Crystal	Symmetry	Functional	Remark	Result
orthorhombic O12P4V	No. 60	ML-r2SCAN+U	-	bulk elastic modulus 30.6 GPa
hexagonal AgBiPd	No. 194	ML-r2SCAN+rVV10	-	enthalpy of formation -0.06 eV atom⁻¹
rhombohedral Cs2HfO12Te3	No. 166	ML-r²SCAN	-	bulk elastic modulus 122 GPa
Ga3Mg on amorphous Al2O3	-	ML-r²SCAN	a learned potential made the glass	unrelaxed work of separation 1.35 J m-2
HfN on top of a-ZrO2	-	ML-r²SCAN	a learned potential made the glass; this method failed a lab check	effective work function 3.51 eV
amorphous Ti67Ta25Lu8 oxide	-	ML-r2SCAN+rVV10	a learned potential made the glass	Young's modulus 111 GPa
F-43m CdTe(100) on Pnma GdAlO3(110)	-	ML-r2SCAN+rVV10 with HSE06 band edges	4f levels left out	valence band offset of CdTe with respect to GdAlO3 2.93 eV
GaAu7	I4/mmm	ML-r²SCAN	-	shear modulus 16.8 GPa